# Output of a DFT surrogate (not simulated directly)

La₃N₂S (P3̄m1, No. 164), N diffusion via vacancies, path: the easiest by ML-r2SCAN on a learned potential's paths → migration energy barrier 2.01 eV
a-HfSiO₄–C₃Pt interface by ML-r²SCAN (remark: a learned potential made the glass) → unrelaxed work of separation 1.04 J/m2
K₃TiOF₅ (C2/m, No. 12) by ML-r²SCAN (remark: without LO-TO splitting) → ω_max(Γ) 831 cm-1
BaSr2C6 (C2) by ML-r²SCAN → incompressibility 53 GPa
CuAu(101)–Mo-terminated A15-structured Mo₃Si(001) interface by ML-r2SCAN+rVV10 (remark: this method failed a lab check) → work of separation (WoS) 3.11 J/m2
AgIn₂AsSe₂ (I4̄m2, No. 119), As_Se center by ML-DD-RSH-CAM (remark: further charges may be stable) → (0/-) defect level above the top of the valence band 0.71 eV
Ni₃Si contact on BeTe(001) by ML-r2SCAN with HSE06 band edges (remark: this method failed a lab check) → electron injection barrier 1.98 eV
Rb₆Gd₃Lu₃I₂O₁₈ (Pm, No. 6) by ML-r²SCAN → hole mass 2.65 m0
Sr₃TaP₄ (strontium tantalum phosphide) (Pnma, No. 62) by ML-r²SCAN (remark: without LO-TO splitting) → ω_max(Γ) 430 cm-1
Ba3MgIrO6 (R-3c) by ML-r²SCAN → ion-clamped dielectric constant (r²SCAN) 5.20
CuAu(101)–orthorhombic perovskite-structured CaTiO₃(001) interface by ML-r2SCAN+rVV10 with HSE06 band edges → electron injection barrier 0.49 eV
amorphous La39Al37Hf24 oxide by ML-r²SCAN (remark: a learned potential made the glass) → static k value 17.8
ScAlGa6N2 (Pm-3m) by ML-r²SCAN → E_form -0.33 eV atom⁻¹
Hf2Ta2C3 (R-3m) by ML-r²SCAN → modulus of rigidity 176 GPa
MnTa₃O₆ (manganese tantalum oxide) (C2/m, No. 12) by ML-r²SCAN → predicted band gap Eg 0.00 eV
MnIr₅ intermetallic (P6̄2m, No. 189), (0001) facet by ML-LDA → surface formation energy 2.60 J/m2
AlN (P42/mnm), Si on Al's site, in the growth that favours it most by ML-r2SCAN with HSE06 band edges (remark: further charges may be stable) → formation energy with the Fermi level at midgap -0.41 eV
GeF₂ (germanium(II) fluoride) (Pnma, No. 62) by ML-GW (G0W0 from r2SCAN) → predicted band gap Eg 7.07 eV
I-42d CuGaSe2(110) on P42/mnm MgF2(110), fit 4 by ML-r2SCAN+rVV10 (remark: this method failed a lab check) → work of interfacial separation 0.37 J/m2
a-Al₂O₃–Ni₃Ag interface by ML-r²SCAN (remark: a learned potential made the glass; this method failed a lab check) → WF_eff 4.23 eV
ZrSiS/ML Sb₂Te₃ contact by ML-r2SCAN+rVV10 with HSE06 band edges (remark: this method failed a lab check) → electron injection barrier 0.22 eV
Si0.6875Ge0.3125/InP on Si(001) by ML-HSE06 + SOC (remark: this method failed a lab check) → VBO (first layer relative to the second layer) 0.08 eV
Ca₂IrGa₂ intermetallic (Pmmm, No. 47) by ML-r²SCAN → predicted band gap Eg 0.00 eV
Al₂VCu₁₅F₂₈ (aluminum vanadium copper fluoride) (R3̄, No. 148) by ML-HSE06 → predicted band gap Eg 0.19 eV
(010)-oriented MnICl surface (Pca2₁, No. 29) by ML-r2SCAN+rVV10 → ionisation energy 6.59 eV
CdCrO₄ (cadmium(II) chromate) (C2/m, No. 12) by ML-r²SCAN → high-frequency dielectric constant 3.72
VP contact on ZnTe(110) by ML-r2SCAN with HSE06 band edges (remark: this method failed a lab check) → electron injection barrier 1.20 eV
ZnHfF₆ (zinc hafnium fluoride) (R3̄, No. 148) by ML-HSE06 → high-frequency dielectric constant 2.11
Zn₆SiO₈ (P6₃/m, No. 176) by ML-r²SCAN → directionally averaged lattice thermal conductivity κl at 300 K for a monoisotopic composition (Peierls–Boltzmann equation, r2SCAN) 7.0 W/(m K)
ReSi on AlGaN2(000-1) by ML-r2SCAN with HSE06 band edges (remark: this method failed a lab check) → electron injection barrier 0.69 eV
junction between β-Ga₂O₃ and β-AlGa₀.₇₅In₀.₂₅O₃ grown on β-Al₁.₂₅Ga₀.₇₅O₃(010) by an ML model of a dielectric-dependent hybrid + SOC (remark: this method failed a lab check) → CBO (second layer relative to the first layer) 0.62 eV
Cu₂CdGe₅S₁₂ (I4̄, No. 82) by ML-r²SCAN → predicted band gap Eg 1.74 eV